A fitted model's guesses (not simulated directly).

ML-r²SCAN gives a-SiO2/a-HfO2 (oxide layer: 75% Te + 25% Gd) (remark: a learned potential made the glass; this method failed a lab check; the HfO2 is largely crystalline) a threshold voltage shift of -0.711 V.